Surrogate-model predictions for known or invented materials

ML-r2SCAN+rVV10 predicts that monoclinic Zn₃O(MoO₄)₂ in #11 has an energy of formation of -1.91 eV/atom. ML-r2SCAN+rVV10 gives rhombohedral Ba₃Cs₃GeO₈ in #166 an energy of formation of -2.00 eV/atom.